Surrogate-model predictions

ML-estimated r2SCAN+rVV10 gives an orthorhombic ScGe(010)/cubic LaRh₂(110) stack a W_sep of 2.9 J m-2.
ML-estimated r2SCAN+rVV10 gives a cubic NdZn(110)/cubic LaNi₂(111) stack a W_sep of 2.1 J m-2.
ML-estimated r2SCAN+rVV10 gives a rhombohedral YI₃(0001)/tetragonal CaCrO₄(100) stack a W_sep of 0.3 J m-2.
ML-estimated r2SCAN+rVV10 predicts that a cubic FeRh(110)/hexagonal SrIn₂P₂(0001) stack (remark: this method failed a lab check: work of separation) has a W_sep of 2.1 J m-2.
ML-estimated r2SCAN+rVV10 gives the Mg(0001)/WB(110) interface (remark: this method has passed no lab check, and failed one on pairs that react) a W_sep of 2.5 J m-2.
ML-estimated r2SCAN+rVV10 gives a tetragonal TaRu(111)/cubic LiAlSi(100) stack (remark: this method failed a lab check: work of separation) a W_sep of 4.1 J m-2.
ML-estimated r2SCAN+rVV10 predicts that a tetragonal TaP(001)/tetragonal Pt₂Si(112) stack has a W_sep of 4.3 J m-2.
ML-estimated r2SCAN+rVV10 predicts that an orthorhombic Ca₂Al₂O₅(010)/hexagonal AlN(101̄0) stack has a W_sep of 2.8 J m-2.
ML-estimated r2SCAN+rVV10 predicts that an orthorhombic Ir₂Si(001)/tetragonal Nb₃Si(100) stack has a W_sep of 4.5 J m-2.
ML-estimated r2SCAN+rVV10 gives a hexagonal WSe₂(0001)/cubic RbCl(100) stack a W_sep of 0.2 J m-2.
ML-estimated r2SCAN+rVV10 predicts that a hexagonal ZrNi₃(101̄1)/monoclinic MoTe₂(001) stack has a W_sep of 2 J m-2.
ML-estimated r2SCAN+rVV10 gives I4/mmm In(110) on Fm-3m Cu(110) a W_sep of 2.2 J m-2.
ML-estimated r2SCAN+rVV10 gives a W(110) [Im3̄m]/rhombohedral Ba₂NF(101̄4) stack (remark: this method failed a lab check: work of separation) a W_sep of 1.9 J m-2.
ML-estimated r2SCAN+rVV10 gives a monoclinic Cu₆Sn₅(001)/orthorhombic NbB(111) stack a W_sep of 3.1 J m-2.
ML-estimated r2SCAN+rVV10 gives an orthorhombic TiSi(210)/W(100) [Pm3̄n] stack a W_sep of 4.9 J m-2.
ML-estimated r2SCAN+rVV10 predicts that P-1 Nb2Se9(001) on Pm-3m BaSnO3(100) has a W_sep of 0.3 J m-2.